Estimates for ideal, clean interfaces

With ML-predicted r²SCAN+rVV10, we obtain for Rb₂Se (111) (Fm-3m) covered by TiSe₂ (0001) (P-3m1) (remark: this method failed a lab check: work of separation) an interface separation energy of 0.31 J/m2. Calculations on P63/mmc Ho(10-10) on Pm-3m YMg(110) with ML-predicted r²SCAN+rVV10 yield an interface separation energy of 2.01 J/m2. Calculations on NiGe (001) (Pnma) covered by HoHg (100) (Pm-3m) with ML-predicted r²SCAN+rVV10 yield an interface separation energy of 3.18 J/m2. Calculations on Ag(111) on HfSi2(111) (C49 structure) with ML-predicted r²SCAN+rVV10 (remark: this method has passed no lab check, and failed one on pairs that react) yield a work of interfacial separation per unit area of 2 J/m2.